Every entry in this file is a machine-learned estimate of what the listed functional would return, not a calculated or measured result. Some random noise has been added.

We consider a single Sn atom replacing Si at the Si(001) face beneath a layer of ZrOs (relaxed from COD 1523503) (remark: an idealized interface), for which the ML-estimated r2SCAN interface segregation energy (lowest-energy interface site minus semiconductor bulk site) is about -0.9 eV.
Our ML-estimated r2SCAN estimate of the segregation energy (dopant energy at the best interface site minus that inside the semiconductor) for an extra Na atom between lattice sites sitting between the TaGe2 film and the Si(110) surface (remark: an idealized interface) is -1.7 eV.
The ML-estimated r2SCAN data give the best-site segregation energy (interface minus semiconductor interior) for one W atom in an interstitial position at the Si(111) face beneath a layer of CuGa2 (remark: an idealized interface) as -1.3 eV.
For Te substituting for Si at the boundary between Si(001) and a film of PdSn3 (relaxed from COD 1536193) (remark: an idealized interface), the ML-estimated r2SCAN interfacial segregation energy is -2.0 eV.
Property: segregation energy (best interface site versus semiconductor bulk, negative values favour pile-up); system: B on a host lattice site located at the Si(111)/Er boundary (remark: an idealized interface); ML-estimated r2SCAN value: about 0.0 eV.
For the Ir/Si(111) interface with the Sc_i defect (remark: an idealized interface), ML-estimated r2SCAN gives the energy of segregation (dopant at the optimal interface site minus dopant in the semiconductor) as -3.2 eV.
Checked the ML-estimated r2SCAN bulk-to-interface transfer energy (dopant energy at the best interface site minus that in the semiconductor) for Cr3Si on SiGe(110) with one P atom in place of a host Si atom at the interface (remark: an idealized interface) and got -1.2 eV.
The table lists the ML-estimated r2SCAN bulk-to-interface segregation energy for a single Nb interstitial at an interface site in the WC/Si(001) stack (remark: an idealized interface) as -1.9 eV.
At the ML-estimated r2SCAN level, the energy of segregation (dopant at the optimal interface site minus dopant in the semiconductor) for the N interstitial in the interfacial region of NiAl (CsCl type)/Si(110) (remark: an idealized interface) is about -2.66 eV.
ML-estimated r2SCAN predicts the interfacial dopant segregation energy for interstitial Nb at the junction of VSi2 and SiGe(001) (remark: an idealized interface) to be -3.1 eV.
The predicted interface segregation energy (referenced to the dopant inside the semiconductor, negative if the best interface site attracts it) for Bi occupying one Si site at the buried interface of CuAl-covered Si(110) (remark: an idealized interface), using ML-estimated r2SCAN, is -1.1 eV.
For one As atom in place of a host Ge atom at the Ge(001) face beneath a layer of Nb3Au2 (remark: an idealized interface), the segregation energy per dopant atom expected from ML-estimated r2SCAN is -1.37 eV.
Note on Ge on the Si sublattice at the buried interface of Os-covered Si(110) (remark: an idealized interface): minimum segregation energy (interface minus semiconductor interior, at the most favourable site) with ML-estimated r2SCAN is 0.1 eV.
Based on ML-estimated r2SCAN, the minimum segregation energy (interface minus semiconductor interior, at the most favourable site) for an interface between V3Ge and SiGe(110) containing an extra Mn atom between lattice sites (remark: an idealized interface) is estimated at -2.6 eV.
The entry for the V3Pd/Si(111) interface with substitutional N on the Si site (remark: an idealized interface) records the ML-estimated r2SCAN dopant segregation energy (positive if the dopant prefers the semiconductor interior to every interface site) as about -1.79 eV.
What does ML-estimated r2SCAN give for the segregation energy per dopant atom of an extra Pt atom between lattice sites at an interface site in the Ni3Sb (relaxed from COD 1537947)/Si(001) stack (remark: an idealized interface)? -2.50 eV.
This section concerns a single Zr interstitial at an interface site in the CrGe (FeSi type)/Si(111) stack (remark: an idealized interface), whose energy of segregation (dopant at the optimal interface site minus dopant in the semiconductor) in ML-estimated r2SCAN is -2.7 eV.
Here the interfacial dopant segregation energy for interstitial Pd at the boundary between Si(001) and a film of amorphous La0.8Si0.2O1.6 (remark: an idealized interface; a learned potential made the glass) is given by ML-estimated r2SCAN as -0.1 eV.
